{"formula": "amorphous SrTiOxNy (Sr:Ti = 80:20, O:N = 50:50)", "xc": "ML-r2SCAN+rVV10", "remark": "a learned potential made the glass", "formation energy per atom [eV/atom]": -2.07}
{"formula": "β-Al1.25In0.5Ga0.25O3/β-Al0.75In0.5Ga0.75O3 on β-AlGaO3(001)", "xc": "an ML model of a dielectric-dependent hybrid+SOC", "remark": "this method failed a lab check", "Ev(β-Al₁.₂₅In₀.₅Ga₀.₂₅O₃) - Ev(β-Al₀.₇₅In₀.₅Ga₀.₇₅O₃) [eV]": -0.22}
{"formula": "monoclinic CuNi₃P₈", "sg": "C2/m", "xc": "ML-r2SCAN meta-GGA", "electrical resistivity at 300 K [μΩ-cm]": 29.0}
{"formula": "trigonal BeSb₂", "sg": "P3̄m1", "xc": "ML-r2SCAN meta-GGA", "electrical resistivity at 300 K [μΩ-cm]": 23.2}
{"formula": "orthorhombic plutonium tetrachloride", "sg": "Cmmm", "xc": "ML-r2SCAN+rVV10", "CBM effective mass [m₀]": 8.8}
{"formula": "triclinic samarium disilicate", "sg": "P1̄", "case": "(010) slab, from the bulk band edges", "xc": "ML-HSE06 hybrid DFT", "remark": "4f levels left out", "ionization energy [eV]": 8.09}
{"formula": "monoclinic Be₄Cd₃Cs₂Mn₂Te₁₀", "sg": "C2/m", "xc": "ML-r2SCAN+rVV10", "compression modulus [GPa]": 29.7}
{"formula": "orthorhombic CoO₈SnSr₄", "sg": "Cmmm", "xc": "ML-HSE06 hybrid DFT", "predicted Eg [eV]": 2.51}